Surrogate-model predictions

monoclinic HfO2, Fe_i defect next to the Sc_Hf substitutional defect by ML-HSE06 (remark: shallow levels aren't counted) -> transition level above valence band (-2/-3) 5.67 eV
α-GaN, one Br atom in place of a host N atom as a nearest neighbour of one Cr atom in an interstitial position by surrogate HSE06 (remark: shallow levels aren't counted) -> thermodynamic +5/+4 level above the valence band 0.06 eV
CaF2 (Fm-3m), Te_F–V_F complex [-2], fluorite-type by ML-predicted HSE06 -> migration barrier 3.65 eV
Au (Fm-3m), Ta_Au-V_Au pair, fcc by surrogate r2SCAN -> migration barrier 0.59 eV